Surrogate-model predictions

[ML-predicted r2SCAN+rVV10] B6O (10-11) [R-3m] deposited on BPO4 (100) [I-4]: work of separation (WoS) = 1.7 J m⁻²
[ML-predicted r2SCAN+rVV10] AgMg (110)/MoSi2 (001) (remark: this method has passed no lab check, and failed one on pairs that react): interfacial cleavage energy = 2.2 J m⁻²
[ML-predicted r2SCAN+rVV10] CuAlO2 (01-12) [R-3m] deposited on Ag2SeO4 (011) [Fddd]: work of separation (WoS) = 1.1 J m⁻²
[ML-predicted r2SCAN+rVV10] Mo2N (001) [I4_1/amd] deposited on LaS (100) [Fm-3m]: work of separation (WoS) = 1.7 J m⁻²
[ML-predicted r2SCAN+rVV10] F-43m HfPdSn(100) on Fm-3m Xe(100): work of separation (WoS) = 0.3 J m⁻²
[ML-predicted r2SCAN+rVV10] YFeO3 (001) [Pnma] deposited on RbO (011) [Immm]: work of separation (WoS) = 0.5 J m⁻²
[ML-predicted r2SCAN+rVV10] P63/mmc La(0001) on Fm-3m PrH2(111): work of separation (WoS) = 1.5 J m⁻²
[ML-predicted r2SCAN+rVV10] V5Si3 (100) [I4/mcm] deposited on YSi (111) [Cmcm]: work of separation (WoS) = 3.1 J m⁻²
[ML-predicted r2SCAN+rVV10] Mo2N (001) [I4_1/amd] deposited on Li (111) [Im-3m]: work of separation (WoS) = 2.1 J m⁻²
[ML-predicted r2SCAN+rVV10] YAg (100) [Pm-3m] deposited on Nb5N6 (10-10) [P6_3/mcm]: work of separation (WoS) = 4.7 J m⁻²
[ML-predicted r2SCAN+rVV10] Tl (0001)/VN (001) (remark: this method has passed no lab check, and failed one on pairs that react): interfacial cleavage energy = 0.9 J m⁻²
[ML-predicted r2SCAN+rVV10] MnSb (10-11) [P6_3/mmc] deposited on ScAl3 (110) [Pm-3m]: work of separation (WoS) = 2.2 J m⁻²